Rough figures, taken from calculations and perturbed at random

compound & space group & system & functional & remark & result \\
\hline
rhombohedral lanthanum aluminum oxide LaAlO$_{3}$ & R-3c, rhombohedral & interstitial carbon diffusion, rhombohedral, -2 charge state & approximate HSE06 & - & energy barrier for three-dimensional migration 2.53 eV \\
monoclinic HfO$_{2}$ & P2$_{1}$/c, monoclinic & oxygen–oxygen defect pair ($\mathrm{O_{i}}$–$\mathrm{O_{i}}$) & approximate HSE06 & - & E$_{bind}$ for $\mathrm{O_{i}}^{×}$ + $\mathrm{O_{i}}^{•}$ -> ($\mathrm{O_{i}}$–$\mathrm{O_{i}}$)$^{•}$ (positive means attraction) 0.6 eV \\
corundum (Al$_{2}$O$_{3}$) & - & oxygen divacancy (VO–VO) & approximate HSE06 & - & (4+/2+) CTL below the CBM 5 eV \\
wurtzite AlN & - & beryllium–germanium defect pair (BeAl–GeAl) & approximate HSE06 & - & (+/0) CTL above the VBM 0.48 eV \\
cubic Rh & Fm-3m, cubic & $\mathrm{V_{Rh}}$-mediated $\mathrm{Au_{Rh}}$ diffusion, fcc & approximate r2SCAN & - & energy barrier for three-dimensional migration 1.86 eV \\
monoclinic hafnium zirconium oxide HfZrO$_{4}$ & Pc, monoclinic & tantalum–vacancy defect pair (TaHf–VHf), an ordered alloy & approximate HSE06 & the host may rearrange around Ta_Hf–v_Hf(+1); the host may rearrange around Ta_Hf–v_Hf(0) & (+/0) CTL above the VBM 1.24 eV \\
4H-CSi & - & chlorine–gallium defect pair (ClC–GaSi) & approximate HSE06 & - & E$_{bind}$ for $\mathrm{Cl_{C}}^{••}$ + $\mathrm{Ga_{Si}}$′ -> ($\mathrm{Cl_{C}}$–$\mathrm{Ga_{Si}}$)$^{•}$ (positive means attraction) 1.83 eV \\
Y2O3 & Ia-3 & F migration by the interstitial mechanism, bixbyite, charge -1 & approximate r2SCAN & - & energy barrier for three-dimensional migration 1.99 eV \\
c-Si & - & gallium-vacancy complex (GaSi–VSi) & approximate HSE06 & - & E$_{bind}$ for Fermi energy at the valence band edge (positive means attraction) 1.2 eV \\
cubic O$_{3}$Sc$_{2}$ & - & nitrogen–silicon defect pair (NO–SiSc) & approximate HSE06 & - & E$_{bind}$ for $\mathrm{N_{O}}^{•••}$ + $\mathrm{Si_{Sc}}^{•}$ -> ($\mathrm{N_{O}}$–$\mathrm{Si_{Sc}}$)$^{••••}$ (positive means attraction) 1.29 eV \\
monoclinic O$_{2}$Zr & P2$_{1}$/c, monoclinic & niobium–vacancy defect pair (NbZr–VO) & approximate HSE06 & - & E$_{bind}$ for Fermi level at the host's own trapped hole's level (positive means attraction) 0.37 eV \\
low quartz (O$_{2}$Si) & - & fluorine–fluorine defect pair ($\mathrm{F_{O}}$–$\mathrm{F_{i}}$) & approximate HSE06 & F_i can rearrange into a lower defect & E$_{bind}$ for $\mathrm{F_{O}}$′ + $\mathrm{F_{i}}$′ -> ($\mathrm{F_{O}}$–$\mathrm{F_{i}}$)′′ (positive means attraction) -0.78 eV \\
orthorhombic N$_{2}$OSi$_{2}$ & Cmc2$_{1}$, orthorhombic & aluminum–aluminum defect pair (AlSi–AlSi) & approximate HSE06 & - & E$_{bind}$ for $\mathrm{Al_{Si}}^{×}$ + $\mathrm{Al_{Si}}^{×}$ -> ($\mathrm{Al_{Si}}$–$\mathrm{Al_{Si}}$)$^{×}$ (positive means attraction) 0.35 eV \\
NiSi2 & Fm-3m & Pd migration by the vacancy mechanism, fluorite-type, on Ni's site, paired with a vacancy of Ni & approximate r2SCAN & In r2SCAN the search met a form with two or more host atoms on other elements' sites, 2.0 eV under the path's top & energy barrier for three-dimensional migration 3.11 eV \\
zinc-blende SiGe & F-43m & Sb on Si's site next to interstitial O, an ordered alloy & approximate HSE06 & - & E$_{bind}$ for Fermi energy at the valence band edge (positive means attraction) -0.31 eV \\
wurtzite GaN & - & arsenic–magnesium defect pair (AsN–MgGa) & approximate HSE06 & As_N–Mg_Ga can rearrange into a lower defect & E$_{bind}$ for $\mathrm{As_{N}}^{×}$ + $\mathrm{Mg_{Ga}}$′ -> ($\mathrm{As_{N}}$–$\mathrm{Mg_{Ga}}$)′ (positive means attraction) 0.05 eV \\
2H-Se$_{2}$W & - & molybdenum–hydrogen defect pair ($\mathrm{Mo_{W}}$–$\mathrm{H_{i}}$) & approximate HSE06 & - & E$_{bind}$ for Fermi energy at mid-gap (positive means attraction) 0.23 eV \\
β-Ga$_{2}$O$_{3}$ & - & titanium–hydrogen defect pair ($\mathrm{Ti_{Ga}}$–$\mathrm{H_{i}}$) & approximate HSE06 & at or just beyond a band edge in HSE06 & (+/-) CTL above the VBM 3.81 eV \\
diamond-cubic Ge & Fd-3m & C on Ge's site next to a vacancy of Ge & approximate HSE06 & - & E$_{bind}$ for $\mathrm{C_{Ge}}^{×}$ + $\mathrm{V_{Ge}}$′′ -> ($\mathrm{C_{Ge}}$–$\mathrm{V_{Ge}}$)′′ (positive means attraction) 0.1 eV \\
hexagonal BN & P6$_{3}$/mmc, hexagonal & interstitial sodium diffusion, hexagonal, +1 charge state & approximate r2SCAN & - & migration barrier within the (0 0 1) plane 0.32 eV \\
monoclinic indium gallium zinc oxide InGaZnO$_{4}$ & P2/m, monoclinic & interstitial calcium diffusion, ordered crystalline, +2 charge state & approximate r2SCAN & - & migration barrier along [0 1 0] 1.78 eV \\
2H-S$_{2}$W & P6$_{3}$/mmc, hexagonal & chlorine–molybdenum defect pair (ClS–MoW) & approximate HSE06 & - & E$_{bind}$ for Fermi energy at mid-gap (positive means attraction) 0.14 eV \\
HfSiO4 & I41/amd & N on O's site next to Si on Hf's site & approximate HSE06 & - & E$_{bind}$ for $\mathrm{N_{O}}$′ + $\mathrm{Si_{Hf}}^{×}$ -> ($\mathrm{N_{O}}$–$\mathrm{Si_{Hf}}$)′ (positive means attraction) 0.77 eV \\
AlAs & F-43m & Hf migration by the interstitial mechanism, zinc-blende, charge +1, unpaired electrons: 3 & approximate HSE06 & If the spin changes on the way, to 1 unpaired electrons, the barrier in r2SCAN could be as low as 1.39 eV & energy barrier for three-dimensional migration 2.31 eV \\
cubic calcium fluoride CaF$_{2}$ & Fm-3m, cubic & $\mathrm{V_{Ca}}$-mediated $\mathrm{Sc_{Ca}}$ diffusion, fluorite-type, -1 charge state & approximate r2SCAN & - & energy barrier for three-dimensional migration 2.03 eV \\
cubic zinc telluride ZnTe & F-43m, cubic & $\mathrm{V_{Te}}$-mediated $\mathrm{P_{Te}}$ diffusion, zinc-blende, -1 charge state & approximate r2SCAN & - & energy barrier for three-dimensional migration 2.75 eV \\
zinc blende InP & F-43m, cubic & silicon–tin defect pair (SiIn–SnIn) & approximate HSE06 & at or just beyond a band edge in HSE06 & (2+/+) CTL above the VBM 1.8 eV \\
hexagonal Ru & P6$_{3}$/mmc, hexagonal & $\mathrm{V_{Ru}}$-mediated $\mathrm{Ta_{Ru}}$ diffusion, hcp & approximate r2SCAN & - & energy barrier for three-dimensional migration 2.46 eV \\
hexagonal N$_{4}$Si$_{3}$ & P6$_{3}$/m, hexagonal & interstitial phosphorus diffusion, β-phase, -1 charge state & approximate r2SCAN & - & migration barrier along [0 0 1] 0.6 eV \\
rutile SnO2 & P42/mnm & vacancy of O next to a vacancy of Sn & approximate HSE06 & v_O–v_Sn can rearrange into a lower defect; v_Sn(0) can rearrange into a lower defect; the host may rearrange around v_Sn(0); v_Sn can rearrange into a lower defect & E$_{bind}$ for neutral defects (positive means attraction) 4.83 eV \\
anatase O$_{2}$Ti & I4$_{1}$/amd, tetragonal & niobium–vacancy defect pair (NbTi–VTi) & approximate HSE06 & the host may rearrange around Nb_Ti–v_Ti(+1) & (+/3-) CTL above the VBM 1.67 eV \\
trigonal GeO$_{2}$ & P3$_{1}$21, trigonal & interstitial vanadium diffusion, α-quartz, +2 charge state, unpaired electrons: 3 & approximate r2SCAN & - & migration barrier along [0 0 1] 0.2 eV \\